Estimated by a model fitted to DFT

Crystal	Symmetry	System	Theory	Remark	Result
bulk 2H-MoS2	-	1NN complex of the K_Mo substitutional defect with Ta at a site normally held by Mo	ML-predicted HSE06	shallow levels aren't counted	-1/-2 thermodynamic level (from VBM) 0.73 eV
monoclinic ZrO2	-	V_Zr vacancy next to interstitial potassium	ML-estimated HSE06	shallow levels aren't counted	ε(+1/-1) − E_V 1.61 eV
wurtzite GaN	P63mc	nearest-neighbour configuration of the F_i defect and C on the Ga sublattice	ML-predicted HSE06	shallow levels aren't counted	ε(+2/+1) above the valence band maximum 0.46 eV
zinc-blende GaAs	F-43m	F in place of one As atom next to a Si atom occupying an As site	ML-HSE06	shallow levels aren't counted	transition level above valence band (+1/-1) 0.96 eV
wurtzite AlN	P63mc	Lu replacing an Al atom next to Sr in place of one Al atom	ML-estimated HSE06	shallow levels aren't counted	transition level for 0/-1 relative to the VBM 1.27 eV
4H-SiC	-	nearest-neighbour pair of Sc substituting for C and the Pd-on-Si substitution	ML-predicted HSE06	shallow levels aren't counted	-1/-2 ionization level above the VBM 2.65 eV
α-quartz SiO2	-	one Na atom in place of a host Si atom adjacent to an extra K atom between lattice sites	ML-predicted HSE06	shallow levels aren't counted	E(-1/-2) − E_VBM 3.81 eV
polar orthorhombic HfO2	-	substitutional Cu on the Hf sublattice paired with a Si_Hf substitution	ML-estimated HSE06	shallow levels aren't counted	thermodynamic +2/+1 level above the valence band 0.49 eV